Surrogate-model predictions

4H-SiC in P63mc, phosphorus substituting for carbon next to an extra, interstitial manganese atom | ML-estimated HSE06 | binding energy associated with P_C(+1) + Mn_i(0) → P_C–Mn_i(+1) 0.08 eV
monoclinic HfO2 in P21/c, I in place of one O atom next to a Cu atom at an interstitial site | ML-predicted HSE06 | binding energy associated with I_O(+3) + Cu_i(+2) → I_O–Cu_i(+5) -0.95 eV